Surrogate-model predictions for materials that may not exist (not calculations):

Task: estimate the ML-DFT (r2SCAN) result for Hf2WGa in P4/mmm, No. 123.
Answer: absorption cross section per unit volume of a small sphere in water from 700 to 1350 nm 5.28 μm²/μm³

Q: What does ML-DFT (r2SCAN) give for LaHfSc7Al4Rh3 in P2/m, No. 10?
A: The absorption cross section per unit volume of a small sphere in water from 700 to 1350 nm is 5.11 μm²/μm³.

Q: What does ML-DFT (r2SCAN) give for Zr2InCu7PtAu6 in P4/mmm, No. 123?
A: The absorption cross section per unit volume of a small sphere in water from 700 to 1350 nm is 4.67 μm²/μm³.

Q: What does ML-r2SCAN+rVV10 give for Y6Be2BiSe3 in C2/m, No. 12?
A: The absorption cross section per unit volume of a small sphere in water from 700 to 1350 nm is 9.4 μm²/μm³.

Task: estimate the ML-DFT (r2SCAN) result for MgAu3Zn4 in P-3m1, No. 164.
Answer: absorption cross section per unit volume of a small sphere in water from 700 to 1350 nm 3.14 μm²/μm³

Q: What does ML-r2SCAN+rVV10 give for Ba2InTe3 in Cmcm, No. 63?
A: The absorption cross section per unit volume of a small sphere in water from 700 to 1350 nm is 5.74 μm²/μm³.

Q: What does ML-r2SCAN+rVV10 give for La5AsS4 in Immm, No. 71?
A: The absorption cross section per unit volume of a small sphere in water from 700 to 1350 nm is 24.5 μm²/μm³.

Task: estimate the ML-DFT (r2SCAN) result for Ti5TaRu4 in P4/mmm, No. 123.
Answer: absorption cross section per unit volume of a small sphere in water from 700 to 1350 nm 3.79 μm²/μm³